# Properties predicted by machine learning for possibly hypothetical materials (not simulated directly)

Compound & Symmetry & Case & Method & Remark & Result \\
\hline
LaHfTaO6 & P212121 & - & ML-hybrid DFT (HSE06) & without LO-TO splitting & maximum zone-center phonon frequency (no LO-TO splitting) 844 cm⁻¹ \\
interface between In (101) and Al-terminated AlB2 (0001) (aluminium diboride type) & - & - & ML-r2SCAN+rVV10 & this method failed a lab check & work of interfacial separation per unit area 1.24 J/m2 \\
Mn4AlSi2Pt4W & C2/m & - & ML-DFT (r2SCAN) & - & shear modulus μ 65 GPa \\
a-Al2O3–Al3Cu interface, interfacial oxygen 2 nm⁻² & - & - & ML-DFT (r2SCAN) & a learned potential made the glass; this method failed a lab check & eWF 3.59 eV \\
Ca3SnO (110) covered by GaSb (100) & - & - & ML-r2SCAN+rVV10 with HSE06 band edges & - & valence band discontinuity ΔE_v (positive if higher in GaSb) -0.37 eV \\
Bi4TiTe7 & P-3m1 & at 300 K & ML-r2SCAN+rVV10 & - & isotopically pure κ_ph 1.40 W/mK \\
BaPdS2 (110) covered by LaAsTe (001) & - & - & ML-r2SCAN+rVV10 with HSE06 band edges & - & valence band discontinuity ΔE_v (positive if higher in LaAsTe) 0.82 eV \\
Ba4Bi36PdRu7 & Amm2 & - & ML-DFT (r2SCAN) & - & bulk resistivity at room temperature 192 uOhm cm \\
Ce3CoNi2 & P4mm & - & ML-r2SCAN+rVV10 & - & shear modulus μ 22.3 GPa \\
GeSiAsSe glass (atomic ratio Ge:Si:As:Se = 30:4:20:46) & - & - & ML-hybrid DFT (HSE06) & a learned potential made the glass & estimated band gap excluding tail states 1.90 eV \\
PdH/c-BN (110) & - & - & ML-DFT (r2SCAN) & - & interfacial energy 2.78 J/m2 \\
Tb3In5S12 & P21/m & - & ML-r2SCAN+rVV10 & - & bulk modulus B_0 71 GPa \\
Al in the Rh matrix (T = 550 K) & - & - & ML-DFT (r2SCAN) & - & ΔG_seg at grain boundaries -0.18 eV \\
Cd3Se2S & Imm2 & - & ML-DFT (PBEsol) & - & bulk modulus B_0 55 GPa \\
Ca3Zr2Ta2O12 & P-1 & - & ML-DFT (r2SCAN) & - & bulk modulus B_0 170 GPa \\
ZrCo5Ga7 & Imm2 & - & ML-DFT (r2SCAN) & - & plasma frequency 2.92 eV \\
Zr2Nb6Ni5Sb2O29 & Pc & - & ML-PBEsol+U & - & electronic dielectric constant 5.67 \\
AlScO3 & Ibca & O-site N (NO), at the allowed chemical potentials that minimize its formation energy & ML-r2SCAN with HSE06 band edges & further charges may be stable & defect formation enthalpy with the Fermi energy at midgap 1.84 eV \\
InGeS glass (atomic ratio In:Ge:S = 22:60:18) & - & - & ML-r2SCAN with HSE06's shift & a learned potential made the glass; this method failed a lab check & estimated Tauc-plot optical bandgap 0.35 eV \\
SrBe(CO3)2 & R-3 & O vacancy, in the growth that favours it most & ML-r2SCAN with HSE06 band edges & further charges may be stable & defect formation enthalpy with the Fermi energy at midgap 2.31 eV \\
Si–Zr–B–O–N glass (25.4 at.% Si, 9.4 at.% Zr, 1.5 at.% B, 47.1 at.% O and 16.6 at.% N) & - & - & ML-r2SCAN+rVV10 & a learned potential made the glass & mass density 3.25 g cm⁻³ \\
Cd12Zn3InNSe15 & R3m & - & ML-hybrid DFT (HSE06) & - & ΔE_f -0.68 eV per atom \\
RbMgF3 & Pm-3m & - & ML-hybrid DFT (HSE06) & - & electronic dielectric constant 2.09 \\
LaPd2In7 & I4/mmm & - & ML-DFT (r2SCAN) & - & bulk resistivity at room temperature 15.2 uOhm cm \\